Machine-learning estimates, not calculations

| compound | method | remark | work of separation [J/m²] |
|---|---|---|---|
| SrPd5(10-10) deposited on Bi2O2Se(112) | estimated r2SCAN+rVV10 | this method failed a lab check: work of separation | 1.68 |
| FeRh(100) deposited on Cu3Al(021) | estimated r2SCAN+rVV10 | - | 3.42 |
| Dy2O3(110) deposited on NaAlF4(010) | estimated r2SCAN+rVV10 | - | 1.42 |
| I4/mcm Cr5B3(101) on Fm-3m Cu(100) | estimated r2SCAN+rVV10 | - | 3.97 |
| Be(0001) deposited on CaF2(110) | estimated r2SCAN+rVV10 | this method failed a lab check: work of separation | 0.53 |
| Gd2BiO2(001) deposited on ilmenite-type CaSnO3(10-14) | estimated r2SCAN+rVV10 | this method failed a lab check: work of separation | 2.8 |
| MgTe2O5(001) deposited on MnS(100) | estimated r2SCAN+rVV10 | - | 0.59 |
| Ir3Si4(100) deposited on ZnAs(010) | estimated r2SCAN+rVV10 | this method failed a lab check: work of separation | 1.87 |
| Na(110) deposited on ScGe(111) | estimated r2SCAN+rVV10 | - | 0.86 |
| Fm-3m PtIn2(111) on P-3m1 PdTe2(0001) | estimated r2SCAN+rVV10 | - | 1.06 |
| LaCu2(10-10) deposited on Cu2HgSiS4(010) | estimated r2SCAN+rVV10 | this method failed a lab check: work of separation | 1.97 |
| Ca(111) on Pd2Si(11−21) | estimated r2SCAN+rVV10 | this method has passed no lab check, and failed one on pairs that react | 2.39 |